Approximate values: calculated results with some random noise added.

The approximate r2SCAN+rVV10 with HSE06 band edges data give the valence band offset ΔEv (positive if lower in Bi2O2Se) for cubic CdS(110) deposited on tetragonal Bi2O2Se(103) as -0.3 eV.
Checked the approximate r2SCAN+rVV10 with HSE06 band edges valence band offset ΔEv (positive if lower in Si3Ge) for hexagonal GaN(11-20) deposited on tetragonal Si3Ge(112) [diamond structure (110)] and got about -2.29 eV.
In the case of Ia-3 Gd2O3(110) on Fm-3m SnTe(110) (remark: 4f levels left out), the valence band offset ΔEv (positive if lower in SnTe) from approximate r2SCAN+rVV10 with HSE06 band edges is -3.27 eV.
Estimated valence band offset ΔEv (positive if lower in ZnGeO3) for cubic PbS(111) deposited on rhombohedral ZnGeO3(0001) (approximate r2SCAN+rVV10 with HSE06 band edges): 3.0 eV.
This section concerns tetragonal CuAlS2(101) deposited on half-Heusler YPtSb(110), whose valence band offset ΔEv (positive if lower in YPtSb) in approximate r2SCAN+rVV10 with HSE06 band edges is -1.6 eV.
The approximate r2SCAN+rVV10 with HSE06 band edges valence band offset ΔEv (positive if lower in CaPdF6) for tetragonal SrO2(001) deposited on rhombohedral CaPdF6(11-20) is 2.67 eV.
We report the approximate r2SCAN+rVV10 with HSE06 band edges valence band offset ΔEv (positive if lower in CaF2) for Pm-3m Ca3SnO(110) on Fm-3m CaF2(110) as about 8.31 eV.
The table lists the approximate r2SCAN+rVV10 with HSE06 band edges valence band offset ΔEv (positive if lower in RbHoSe2) for α-BiNbO4(100) deposited on rhombohedral RbHoSe2(10-14) (remark: 4f levels left out) as -2.72 eV.
Question: For R-3m SrCN2(11-20) on Pnma Ca2Si(100), what is the valence band offset ΔEv (positive if lower in Ca2Si) in approximate r2SCAN+rVV10 with HSE06 band edges? Answer: -3.55 eV.
What does approximate r2SCAN+rVV10 with HSE06 band edges give for the valence band offset ΔEv (positive if lower in GeSe) of monoclinic MgWO4(010) deposited on orthorhombic GeSe(100)? -2.94 eV.
